Estimates from a network trained on simulations for known or invented materials.

Q: What does an ML model of the study of a defect (r2SCAN, against HSE06's band edges) give for the point defect O<sub>Si</sub> in cubic elemental silicon in Fd-3m, No. 227 (remark: further charges may be stable)?
A: The defect's formation energy in mid-gap, under the growth that favours it is 3.32 eV.